Estimated by a model fitted to DFT

Within ML-r2SCAN+rVV10, Hf<sub>3</sub>Al<sub>3</sub>C<sub>5</sub>(0001) covered by TaNi<sub>3</sub>(001) is found to have a work of separation of 3.82 J/m².